Estimates for ideal, clean interfaces

ML-r²SCAN+rVV10 run on NdZn(110) [Pm-3m] covered by YSi(001) [Cmcm] finished: work of separation = 1.9 J/m²